Machine-learning estimates, not calculations

According to ML-r2SCAN+rVV10, a film of tetragonal HfH2(101) on γ-Bi2MoO6(110) (remark: this method failed a lab check: work of separation) has a work of separation of 1.59 J/m².

According to ML-r2SCAN+rVV10, Pnma MgB4(100) on Fm-3m GeTe(111) has a work of separation of 0.98 J/m².